Estimated by a model fitted to DFT

Task: estimate the ML-predicted r2SCAN+rVV10 result for Ni2Si(101) deposited on WC(10-11).
Answer: work of separation 4.45 J/m²

Q: What does ML-predicted r2SCAN+rVV10 give for Cmcm TaB(010) on P42/m PdS(001) (remark: this method failed a lab check: work of separation)?
A: The work of separation is 4.44 J/m².

Task: estimate the ML-predicted r2SCAN+rVV10 result for BaMoO3(100) deposited on ErAs(100).
Answer: work of separation 2.5 J/m²

Task: estimate the ML-predicted r2SCAN+rVV10 result for Co2AlSi2(11-20) deposited on Zr5Ge3(10-10).
Answer: work of separation 3.87 J/m²

Task: estimate the ML-predicted r2SCAN+rVV10 result for Ru(10-11) deposited on KBr(100) (remark: this method failed a lab check: work of separation).
Answer: work of separation 0.67 J/m²

Task: estimate the ML-predicted r2SCAN+rVV10 result for F-43m AlP(111)B on P21/m PbTi3O7(001).
Answer: work of separation 0.91 J/m²

Q: What does ML-predicted r2SCAN+rVV10 give for ScB2(11-20) deposited on Fe(110)?
A: The work of separation is 4.04 J/m².

Q: What does ML-predicted r2SCAN+rVV10 give for Al6Ge5(10-11) deposited on MgNb2O6(100)?
A: The work of separation is 1.5 J/m².

Q: What does ML-predicted r2SCAN+rVV10 give for MnPd(101) deposited on ZrSi2(021)?
A: The work of separation is 3.07 J/m².

Q: What does ML-predicted r2SCAN+rVV10 give for BeTe(100) deposited on Ba2ZnO3(001)?
A: The work of separation is 1.5 J/m².

Q: What does ML-predicted r2SCAN+rVV10 give for TiSi(001) deposited on KLaO2(0001) (remark: this method failed a lab check: work of separation)?
A: The work of separation is 0.58 J/m².

Task: estimate the ML-predicted r2SCAN+rVV10 result for CoAl(110) deposited on Na2S5(110) (remark: this method failed a lab check: work of separation).
Answer: work of separation 2.02 J/m²

Task: estimate the ML-predicted r2SCAN+rVV10 result for ZrRu(110) deposited on NdScO3(100) (remark: this method failed a lab check: work of separation).
Answer: work of separation 2.33 J/m²

Q: What does ML-predicted r2SCAN+rVV10 give for ZrMo2(110) deposited on Sr3P2O8(01-12) (remark: this method failed a lab check: work of separation)?
A: The work of separation is 1.63 J/m².

Q: What does ML-predicted r2SCAN+rVV10 give for Sb(01-15) deposited on Bi(01-12)?
A: The work of separation is 0.62 J/m².

Q: What does ML-predicted r2SCAN+rVV10 give for an AgMg(110) coating on MoC(10−11) (remark: this method has passed no lab check, and failed one on pairs that react)?
A: The work of separation is 2.46 J/m².

Task: estimate the ML-predicted r2SCAN+rVV10 result for Ag(110) deposited on WTe2(001).
Answer: work of separation 0.87 J/m²

Q: What does ML-predicted r2SCAN+rVV10 give for Cu3TaTe4(100) deposited on NaBr(100)?
A: The work of separation is 0.45 J/m².

Task: estimate the ML-predicted r2SCAN+rVV10 result for a Cu(001) coating on α-cristobalite-structured SiO2(111) (remark: this method failed a lab check: a work of adhesion's change between two substrates).
Answer: work of separation 0.82 J/m²

Q: What does ML-predicted r2SCAN+rVV10 give for Ta(100) deposited on NbTe4(100)?
A: The work of separation is 2.8 J/m².

Task: estimate the ML-predicted r2SCAN+rVV10 result for Fm-3m Ni(100) on P63/mmc Ti2AlC(0001).
Answer: work of separation 5.28 J/m²

Task: estimate the ML-predicted r2SCAN+rVV10 result for GaAs(110) deposited on Sr2ZnN2(001).
Answer: work of separation 0.55 J/m²

Task: estimate the ML-predicted r2SCAN+rVV10 result for NdPt2(110) deposited on AlP(110) (remark: this method failed a lab check: work of separation).
Answer: work of separation 2.32 J/m²

Q: What does ML-predicted r2SCAN+rVV10 give for I4/mmm Gd2BiO2(101) on Pm-3m HfRu(111)?
A: The work of separation is 2.64 J/m².